Properties predicted by machine learning:

Calculations on NaTaSb2 (P-6m2, No. 187) with ML-DFT-r2SCAN yield a DOS at the Fermi level (SOC included) of 0.396 per eV per atom. Calculations on La2Cu3Pd (Imm2, No. 44) with ML-DFT-r2SCAN yield a DOS at the Fermi level (SOC included) of 0.68 per eV per atom. Calculations on H2NiPtAl4 (Amm2, No. 38) with ML-DFT-r2SCAN yield a DOS at the Fermi level (SOC included) of 0.216 per eV per atom. Calculations on Ru2AuAl3 (Cmmm) with ML-DFT-r2SCAN yield a DOS at the Fermi level (SOC included) of 0.181 per eV per atom.